Calculated results with some random noise added

- silicon, oxygen interstitial beside a lithium interstitial: approximate HSE06 neutral-state association energy 0.26 eV
- theta-Al2O3 (C2/m), F on O's site next to Hf on Al's site: approximate HSE06 neutral complex dissociation energy 1.27 eV
- germanium, nearest-neighbor pair of an O_i interstitial and Si at a Ge site: approximate HSE06 equilibrium binding energy at mid-gap 0.96 eV
- wurtzite AlN, nearest-neighbour pair of the Zr_Al substitutional defect and the Ga_Al substitutional defect: approximate HSE06 charge-conserving binding energy for Ga_Al(0) + Zr_Al(0) → Ga_Al–Zr_Al(0) -0.04 eV
- baddeleyite-type HfO2, Al substituting for Hf and the O monovacancy on neighbouring sites: approximate HSE06 binding energy for Al_Hf(0) + v_O(+2) → Al_Hf–v_O(+2) 0.65 eV
- wurtzite GaN, V_Ga-F_i complex: approximate HSE06 (remark: v_Ga–F_i can rearrange into a lower defect; F_i can rearrange into a lower defect) energy released by the reaction v_Ga(-1) + F_i(-1) → v_Ga–F_i(-2) 1.37 eV
- ZB InP, O_P substitutional defect in the first coordination shell of a single N atom replacing P: approximate HSE06 equilibrium binding energy at mid-gap 0.04 eV
- monoclinic ZrO2 (P21/c), C_O-Ge_Zr complex: approximate HSE06 (remark: some electrons of C_O–Ge_Zr(-4) may be the host's own) fixed-charge binding energy for C_O(-2) + Ge_Zr(-2) → C_O–Ge_Zr(-4) -0.75 eV
- 4H-SiC, N at a C site paired with interstitial N: approximate HSE06 (remark: N_i can rearrange into a lower defect) reaction energy gain for N_C(+1) + N_i(+1) → N_C–N_i(+2) -0.36 eV
- cubic GaAs, missing arsenic atom beside silicon at a gallium site: approximate HSE06 (remark: Si_Ga–v_As can rearrange into a lower defect; v_As can rearrange into a lower defect) binding energy of the complex formed via Si_Ga(+1) + v_As(+1) → Si_Ga–v_As(+2) 0.13 eV